{"compound": "amorphous Hf42Al39Si19 oxynitride with 20% N", "method": "ML-r2SCAN with HSE06's shift", "remark": "a learned potential made the glass; this method failed a lab check", "predicted Tauc optical gap [eV]": 4.5}
{"compound": "amorphous (P2O5)0.361(HfO2)0.639", "method": "ML-r2SCAN with HSE06's shift", "remark": "a learned potential made the glass; this method failed a lab check", "predicted Tauc optical gap [eV]": 6.3}
{"compound": "amorphous (HfO2)0.54(TiO2)0.22(ZrO2)0.17(SiO2)0.07", "method": "ML-r2SCAN with HSE06's shift", "remark": "a learned potential made the glass; this method failed a lab check", "predicted Tauc optical gap [eV]": 4.4}
{"compound": "amorphous Al79La12Si9 oxide", "method": "ML-r2SCAN with HSE06's shift", "remark": "a learned potential made the glass; this method failed a lab check", "predicted Tauc optical gap [eV]": 6.4}
{"compound": "amorphous (SiO2)0.53(Y2O3)0.199(B2O3)0.126(TiO2)0.146", "method": "ML-r2SCAN with HSE06's shift", "remark": "a learned potential made the glass; this method failed a lab check", "predicted Tauc optical gap [eV]": 4.5}
{"compound": "amorphous Hf0.42Al0.31Y0.27O0.684N0.684", "method": "ML-r2SCAN with HSE06's shift", "remark": "a learned potential made the glass; this method failed a lab check", "predicted Tauc optical gap [eV]": 3.5}
{"compound": "amorphous Ge21Sb16Te32Se31 (at.%)", "method": "ML-r2SCAN with HSE06's shift", "remark": "a learned potential made the glass; this method failed a lab check", "predicted Tauc optical gap [eV]": 0.9}
{"compound": "amorphous Ge27Te44Se29", "method": "ML-r2SCAN with HSE06's shift", "remark": "a learned potential made the glass; this method failed a lab check", "predicted Tauc optical gap [eV]": 0.9}